Learned estimates of DFT results.

Task: estimate the ML-r2SCAN+rVV10 result for R-3 CrBr3(0001) on I-42d CuInS2(110) (remark: this method failed a lab check).
Answer: separation work 0.22 J/m²

Q: What does ML-DFT-r2SCAN give for Al3C3Nb2Y4 in No. 15?
A: The shear modulus G is 69 GPa.

Q: What does ML-r2SCAN+rVV10 give for amorphous In36Se64 (remark: a learned potential made the glass)?
A: The energy of formation from the elements is -0.54 eV/atom.

Task: estimate the ML-DFT-r2SCAN result for amorphous Ni79Ta8Zr5B8 (remark: a learned potential made the glass).
Answer: density ρ 9.78 g/cm³

Task: estimate the ML-DFT-r2SCAN result for the Pt3Pb/GaP(001) contact.
Answer: specific interface energy γi -0.30 J/m²

Task: estimate the ML-DFT-r2SCAN result for CaNiSc2 in No. 62.
Answer: Drude plasma frequency 1.66 eV

Q: What does ML-r2SCAN+rVV10 with HSE06 band edges give for I-42d AgAlS2(101) on Pm-3m SrTiO3(100)?
A: The Ev(film) - Ev(substrate) is 1.86 eV.

Task: estimate the ML-DFT-r2SCAN result for amorphous (Al2O3)0.38(SiO2)0.45(B2O3)0.171 (remark: a learned potential made the glass).
Answer: static dielectric constant 5.59

Q: What does ML-r2SCAN+rVV10 with HSE06 band edges give for tetragonal TaAs(101) deposited on hexagonal GaS(0001) (remark: this method failed a lab check)?
A: The electron barrier height is 0.55 eV.

Task: estimate the ML-r2SCAN+rVV10 result for Fe2HfN2Ni2Zr in No. 25.
Answer: heat of formation -0.82 eV/atom

Task: estimate the ML-RPBE result for the (10-11) surface of Fe8CoMo2Se8 in P-6m2.
Answer: RPBE-calculated adsorption energy E_ads for CO -1.28 eV

Q: What does ML-DFT-r2SCAN give for a neutral O vacancy in ZnTeO4 in P2/c (O-rich)?
A: The formation enthalpy is 2.01 eV.

Q: What does ML-DD-RSH-CAM give for an O self-interstitial (O(i)) in P2O5 (phosphorus pentoxide) in No. 62 (remark: further charges may be stable)?
A: The (+/0) thermodynamic transition level above the valence band edge is 3.36 eV.

Q: What does ML-DFT-HSE06 give for F5NNiW in No. 4 (remark: without LO-TO splitting)?
A: The ω_max(Γ) is 1096 1/cm.

Q: What does ML-DFT-r2SCAN give for the (010) surface plane of Cu2Si3Sr3 in No. 63?
A: The γ_surf is 0.60 J/m².

Task: estimate the ML-DFT (LDA) result for a neutral Cu vacancy in La3CuAg2 in Cmmm (Cu-rich).
Answer: formation enthalpy 0.61 eV

Task: estimate the ML-DFT-r2SCAN result for BaCdCs2F6 in No. 225.
Answer: CBM effective mass 0.50 mₑ

Q: What does an ML model of a learned potential give for amorphous Sr50Mg32Ti10Te8 oxide?
A: The density ρ is 4.07 g/cm³.

Q: What does ML-DFT-HSE06 give for Ag3CaO7Y3 in No. 146?
A: The predicted bandgap is 3.56 eV.

Q: What does ML-DFT-r2SCAN give for CrRuV6 in No. 65?
A: The predicted bandgap is 0.00 eV.

Q: What does ML-DFT-r2SCAN give for a dilute Pd impurity in bcc lanthanum?
A: The enthalpy of dissolution of the solute from its elemental form is -0.98 eV.

Q: What does ML-r2SCAN+rVV10 give for YInBr6 in C2?
A: The predicted bandgap is 3.03 eV.

Q: What does ML-r2SCAN+rVV10 give for amorphous Zn45Ga33In12Sn10 oxide (remark: a learned potential made the glass)?
A: The density ρ is 5.78 g/cm³.

Q: What does ML-HSE06 + spin-orbit coupling give for the GaAs/In0.25Al0.75P heterojunction, coherently strained to (110)-oriented In0.8125Ga0.1875P (remark: this method failed a lab check)?
A: The Ec(second layer) - Ec(first layer) is 0.34 eV.